Approximate values: calculated results with some random noise added.

Modelling a Sn–vacancy defect pair (Sn_Hf–V_Hf) in monoclinic HfO2 (remark: the host may rearrange around Sn_Hf–v_Hf(-2); Sn_Hf–v_Hf can rearrange into a lower defect) with approximate r²SCAN, one finds that the metastable transition level above valence band (-2/-3) is 1.34 eV.
Within the approximate r²SCAN approximation, the metastable transition level above valence band (+1/0) for an As–Zr defect pair (As_Si–Zr_Si) in low quartz (SiO2) takes the value about 3.1 eV.
Note on a F–vacancy defect pair (F_O–V_O) in wurtzite BeO (P6_3mc, No. 186): metastable transition level above valence band (+3/+2) with approximate HSE is about 3.91 eV.
When a N–H defect pair (N_O–H_i) in ferroelectric orthorhombic HfO2 is treated with approximate HSE, the metastable transition level above valence band (+5/+4) is about 0.65 eV.
